Surrogate-model predictions

Within ML-predicted HSE06, Ca(Hf)–Cu(i) in polar orthorhombic HfO2 (Pca21) is found to have an Eb for neutral defects (positive means attraction) of 6.36 eV.
Ta(Ga)–H(i) in wurtzite GaN was studied in ML-HSE06 (remark: shallow levels aren't counted), where its E(1+/0) - E_VBM equals 2.78 eV.
N(O)–Cr(i) in alpha-Al2O3 (R-3c) was studied in ML-predicted HSE06 (remark: shallow levels aren't counted), where its E(5+/4+) - E_VBM equals 0.14 eV.
Te on Si's site next to a vacancy of C in 4H-SiC (P63mc) was studied in ML-HSE06 (remark: shallow levels aren't counted), where its E(0/1-) - E_VBM equals 2.7 eV.
Within surrogate HSE06, interstitial Co next to interstitial Co in diamond cubic Si (Fd-3m) is found to have an Eb for Co(i)^{•} + Co(i)^{•} → (Co(i)-Co(i))^{••} (positive means attraction) of -0.26 eV.